Surrogate-model predictions

According to ML-predicted HSE06, the O(i)–La(Y) complex in C-type yttrium sesquioxide (remark: shallow levels aren't counted) has a (0/2-) defect level below the bottom of the conduction band of 3.61 eV.